Surrogate-model predictions

formula	functional	remark	interfacial work of separation [J m⁻²]
Ir(111) covered by hexagonal NbN(10$\bar{1}$1)	surrogate r2SCAN+rVV10	-	4.8
MgB$_9$N(10$\bar{1}$1) covered by Pt(100)	surrogate r2SCAN+rVV10	this method failed a lab check: work of separation	4.56
Na(110) deposited on CaO(001)	surrogate r2SCAN+rVV10	this method failed a lab check: a work of adhesion's change between two substrates	0.29
TaP(001) covered by NiSi(011)	surrogate r2SCAN+rVV10	-	4.35
ScS(100) covered by TiGa$_3$(112)	surrogate r2SCAN+rVV10	-	1.72
ZnSnAs$_2$(110) covered by Ir$_3$Ge$_7$(110)	surrogate r2SCAN+rVV10	this method failed a lab check: work of separation	1.79
SnSe(010) (Cmcm) covered by In(001)	surrogate r2SCAN+rVV10	this method failed a lab check: work of separation	0.56
Bi$_2$O$_2$Se(101) covered by Ga(100)	surrogate r2SCAN+rVV10	this method failed a lab check: work of separation	0.71
MgIn$_2$S$_4$(100) covered by Fe(110)	surrogate r2SCAN+rVV10	this method failed a lab check: work of separation	1.85
TaN(10$\bar{1}$1) (P$\bar{6}$2m) covered by LaCuO$_3$(11$\bar{2}$0)	surrogate r2SCAN+rVV10	-	4.26
AlSb(100) covered by LaSe(100)	surrogate r2SCAN+rVV10	this method failed a lab check: work of separation	1.32
BaCO$_3$(100) covered by ZrNi$_3$(10$\bar{1}$0)	surrogate r2SCAN+rVV10	this method failed a lab check: work of separation	0.99